La<sub>8</sub>InGa<sub>4</sub>Bi<sub>3</sub>O<sub>24</sub> (space group Cc, monoclinic) (evaluated at temperature T = 300 K) was studied in ML-DFT (r2SCAN), where its median phonon group velocity (heat-carrying modes) equals 2.4 km s⁻¹. Be<sub>3</sub>Zn<sub>2</sub>Hg<sub>3</sub>S<sub>8</sub> (space group P-43m, cubic) (evaluated at temperature T = 300 K) was studied in ML-DFT (r2SCAN), where its median phonon group velocity (heat-carrying modes) equals 1.9 km s⁻¹. Ba<sub>4</sub>Bi<sub>2</sub>Te<sub>5</sub>Se<sub>5</sub> (space group P-1, triclinic) (evaluated at temperature T = 300 K) was studied in ML-r2SCAN+rVV10, where its median phonon group velocity (heat-carrying modes) equals 1.4 km s⁻¹. Within ML-r2SCAN+U, MnSi<sub>2</sub>B<sub>2</sub>O<sub>8</sub> (space group P-3, trigonal) (evaluated at temperature T = 300 K) is found to have a median phonon group velocity (heat-carrying modes) of 4.1 km s⁻¹. MnPtSiO<sub>6</sub> (space group P-31c, trigonal) (evaluated at temperature T = 300 K) was studied in ML-r2SCAN+U, where its median phonon group velocity (heat-carrying modes) equals 3.9 km s⁻¹. Within ML-r2SCAN+rVV10, BaLaCuAg<sub>5</sub>S<sub>6</sub> (space group C2/m, monoclinic) (evaluated at temperature T = 300 K) is found to have a median phonon group velocity (heat-carrying modes) of 1.6 km s⁻¹. Within ML-r2SCAN+rVV10, YCl<sub>3</sub> (space group R-3, rhombohedral) (evaluated at temperature T = 300 K) is found to have a median phonon group velocity (heat-carrying modes) of 1.7 km s⁻¹. CuSr(SO3)2 (space group C2/m) (at 300 K) was studied in ML-DFT (r2SCAN), where its median phonon group velocity (heat-carrying modes) equals 2.5 km s⁻¹. Lu2TiO5 (space group Pnma) (at 300 K) was studied in ML-r2SCAN+U, where its median phonon group velocity (heat-carrying modes) equals 2.8 km s⁻¹. MgCrO<sub>4</sub> (space group Cmcm, orthorhombic) (evaluated at temperature T = 300 K) was studied in ML-DFT (r2SCAN), where its median phonon group velocity (heat-carrying modes) equals 3.3 km s⁻¹. Within ML-r2SCAN+rVV10, Al<sub>4</sub>GeSb<sub>2</sub>Se (space group I-42m, tetragonal) (evaluated at temperature T = 300 K) is found to have a median phonon group velocity (heat-carrying modes) of 2.4 km s⁻¹. Within ML-r2SCAN+rVV10, BiBr<sub>3</sub> (space group P-31m, trigonal) (evaluated at temperature T = 300 K) is found to have a median phonon group velocity (heat-carrying modes) of 1.06 km s⁻¹. Cu<sub>3</sub>Te<sub>3</sub>Mo<sub>2</sub>O<sub>9</sub>F<sub>12</sub> (space group P-1, triclinic) (evaluated at temperature T = 300 K) was studied in ML-DFT (r2SCAN), where its median phonon group velocity (heat-carrying modes) equals 1.9 km s⁻¹. MgGaB<sub>3</sub>O<sub>6</sub>F<sub>2</sub> (space group C2/c, monoclinic) (evaluated at temperature T = 300 K) was studied in ML-DFT (r2SCAN), where its median phonon group velocity (heat-carrying modes) equals 3.9 km s⁻¹. Cu<sub>2</sub>Ga<sub>2</sub>Se<sub>3</sub>S (space group C2, monoclinic) (evaluated at temperature T = 300 K) was studied in ML-DFT (r2SCAN), where its median phonon group velocity (heat-carrying modes) equals 2.5 km s⁻¹. Within ML-DFT (r2SCAN), Sr<sub>4</sub>Cu<sub>4</sub>C<sub>3</sub>O<sub>9</sub>F<sub>10</sub> (space group Pbcm, orthorhombic) (evaluated at temperature T = 300 K) is found to have a median phonon group velocity (heat-carrying modes) of 2.2 km s⁻¹. Within ML-DFT (r2SCAN), BaAl2Ti2O8 (space group P-3) (at 300 K) is found to have a median phonon group velocity (heat-carrying modes) of 2.6 km s⁻¹. NaErP<sub>2</sub>S<sub>6</sub> (space group P-1, triclinic) (evaluated at temperature T = 300 K) was studied in ML-DFT (r2SCAN), where its median phonon group velocity (heat-carrying modes) equals 2.1 km s⁻¹. Within ML-r2SCAN+U, NaTeO<sub>3</sub> (space group Pnma, orthorhombic) (evaluated at temperature T = 300 K) is found to have a median phonon group velocity (heat-carrying modes) of 2.6 km s⁻¹. ZnGd<sub>2</sub>GeO<sub>6</sub> (space group R3, rhombohedral) (evaluated at temperature T = 300 K) was studied in ML-DFT (r2SCAN), where its median phonon group velocity (heat-carrying modes) equals 2.7 km s⁻¹. Within ML-r2SCAN+U, BaMgWO5 (space group P21/c) (at 300 K) is found to have a median phonon group velocity (heat-carrying modes) of 2.3 km s⁻¹. Within ML-r2SCAN+rVV10, RhI<sub>3</sub> (space group P-31m, trigonal) (evaluated at temperature T = 300 K) is found to have a median phonon group velocity (heat-carrying modes) of 1.5 km s⁻¹. Ba2SeI2 (space group I4/mmm) (at 300 K) was studied in ML-r2SCAN+rVV10, where its median phonon group velocity (heat-carrying modes) equals 1.4 km s⁻¹. TaS2O7 (space group P21) (at 300 K) was studied in ML-r2SCAN+U, where its median phonon group velocity (heat-carrying modes) equals 2.1 km s⁻¹. Within ML-r2SCAN+rVV10, ZnCo<sub>2</sub>HgS<sub>4</sub> (space group P-4m2, tetragonal) (evaluated at temperature T = 300 K) is found to have a median phonon group velocity (heat-carrying modes) of 1.9 km s⁻¹. Sr<sub>6</sub>BiGa(BO<sub>3</sub>)<sub>6</sub> (space group R-3, rhombohedral) (evaluated at temperature T = 300 K) was studied in ML-DFT (r2SCAN), where its median phonon group velocity (heat-carrying modes) equals 2.7 km s⁻¹. Mg<sub>2</sub>GeSiAs<sub>4</sub> (space group I-42m, tetragonal) (evaluated at temperature T = 300 K) was studied in ML-DFT (r2SCAN), where its median phonon group velocity (heat-carrying modes) equals 2.5 km s⁻¹. Within ML-r2SCAN+rVV10, Ga<sub>2</sub>SeS<sub>2</sub> (space group I4<sub>1</sub>md, tetragonal) (evaluated at temperature T = 300 K) is found to have a median phonon group velocity (heat-carrying modes) of 2.1 km s⁻¹. Within ML-r2SCAN+rVV10, Cs2LuScS4 (space group P-3m1) (at 300 K) is found to have a median phonon group velocity (heat-carrying modes) of 2.0 km s⁻¹. Within ML-r2SCAN+rVV10, Ba<sub>3</sub>MgUS<sub>6</sub> (space group R-3c, rhombohedral) (evaluated at temperature T = 300 K) is found to have a median phonon group velocity (heat-carrying modes) of 2.2 km s⁻¹. Mg3Ti2VNiO9 (space group P2/c) (at 300 K) was studied in ML-r2SCAN+U, where its median phonon group velocity (heat-carrying modes) equals 4.4 km s⁻¹. BiCoSO<sub>6</sub> (space group P-31c, trigonal) (evaluated at temperature T = 300 K) was studied in ML-r2SCAN+U, where its median phonon group velocity (heat-carrying modes) equals 2.6 km s⁻¹.